{"formula": "CdCeF6", "sg": "Fm-3m", "xc": "ML-r2SCAN", "shear modulus [GPa]": 20.2}